Estimates, from a fitted model

# ML-estimated refractive index; ML-estimated bulk modulus [GPa]; ML-estimated melting temperature [kelvins]
SrBr2O6: 1.69 31.9 780
CdSi0.8Ge0.2As2: 3.50 73 1100
Rb2Zn2Se3O12: 1.64 32.9 910
hexagonal NaBe4AsO7 (#186): 1.64 106 1600
Ba2ZnF6: 1.53 60 1300
Sc1.8Al0.2GaF9: 1.41 59 1400
Pb0.552Cd0.273Sr0.035Mn0.14F2: 1.69 67 990
Yb15GdO24: 1.94 149 2600